Approximate values from a learned model for materials that may not exist

hexagonal Ba4Ni5 [P63/mmc]
functional: ML-r²SCAN
bulk modulus: 25.4 GPa

Ca8PdZn2 [C2/m]
functional: ML-r²SCAN
formation energy: -0.19 eV/atom

PdPt4S5 [Cccm]
functional: ML-HSE
predicted band gap: 1.42 eV

amorphous Hf0.96Nb0.04Ox
functional: ML-r²SCAN+rVV10
remark: a learned potential made the glass
Young's modulus: 149 GPa

monoclinic YCo3O6 [C2/m]
functional: ML-r²SCAN+U
mean electron effective mass: 1.93 m_e

a-NbPO5 in contact with GaN
functional: ML-r²SCAN with hybrid band edges
remark: a learned potential made the glass; this method failed a lab check
electron barrier: 1.48 eV

orthorhombic Cu2CdGeSe2S2 [Fmm2], point defect F_Se, in the growth that favours it most
functional: ML-r²SCAN with HSE06 band edges
remark: further charges may be stable
formation energy with Fermi level in mid gap: 1.17 eV

amorphous Ta47Nb30Ga23 oxide
functional: ML-r²SCAN with HSE06's shift
remark: a learned potential made the glass; this method failed a lab check
predicted Tauc gap: 4.45 eV

monoclinic Tl2CuAuO2 [C2/c]
functional: ML-r²SCAN+U
formation energy: -0.59 eV/atom

amorphous Hf0.53La0.2Ba0.14Zn0.13O1.63
functional: ML-r²SCAN+rVV10
remark: a learned potential made the glass
Young's modulus: 97 GPa

monoclinic Cu3PbCl2F6 [C2/m]
functional: ML-r²SCAN
predicted band gap: 0.76 eV

BaEuGe [R-3m]
functional: ML-r²SCAN
remark: without LO-TO splitting
highest zone-center phonon frequency: 138 cm-1

I4/mmm ZrAl3(001) on P213 PtAl(100)
functional: ML-r²SCAN+rVV10
remark: this method failed a lab check
work of separation: 3.04 J/m²

rhombohedral Sc4Ni2CuAl [R-3m]
functional: ML-r²SCAN
formation energy: -0.39 eV/atom

cubic HoTl(110)/orthorhombic Bi2S3(100) junction
functional: ML-r²SCAN+rVV10
remark: this method failed a lab check
work of separation: 1.73 J/m²

cubic Te [Im-3m], single gallium impurity atom
functional: ML-r²SCAN
heat of solution from its element: -0.48 eV